Sr<sub>3</sub>La<sub>3</sub>Ti<sub>2</sub>GeO<sub>7</sub> (I4/mmm) | ML-PBEsol + SOC | resistivity ρ at 300 K: 69 μΩ-cm
SrB<sub>2</sub>O<sub>4</sub> (Pbcn), interstitial Ag atom (Ag<sub>i</sub>), defect formation energy minimized over growth conditions | ML-r2SCAN with HSE06 band edges (remark: further charges may be stable) | formation energy (E<sub>F</sub> = E<sub>g</sub>/2): 2.36 eV